These calculated values have been blurred a little, so none is exact.

For a system consisting of the C_O–Hf_Al center in corundum (alumina), the approximate DFT-HSE06 transition level above valence band (+3/+2) is 2.29 eV.
In approximate DFT-HSE06, the binding energy (positive if they attract) (between neutral defects) associated with a vacancy of Se next to a vacancy of Se in zinc-blende ZnSe (F-43m) is about -0.1 eV.
With exchange and correlation described by approximate r²SCAN+rVV10, the work of separation for Zr3Al3C5(0001) grown on Cu3Sn(021) is 2.6 J/m².
What does approximate DFT-HSE06 give for the binding energy (positive if they attract) (between neutral defects) of the Al_Ga–Al_Ga center in IGZO (P2/m, an ordered alloy)? 0.67 eV.
The approximate DFT-HSE06 number for the shift of the band offsets (Al0.25Ga0.75As less GaAs) of the Al0.25Ga0.75As/GaAs(001) heterojunction with an interfacial P_As defect (1.56×10¹⁴ per cm²) is about 0.01 eV.
Approximate DFT-r2SCAN lowest energy found relative to the nearest pair (charge 0, 6.11 Å apart) for the Cl_Te–P_Te center in zinc telluride: -0.04 eV.
With approximate r²SCAN+rVV10 with HSE06 band edges, the hole barrier for CrB4(100)/RuSb2(010) (remark: this method failed a lab check: a barrier's change between two metals on one substrate) is 0.6 eV.
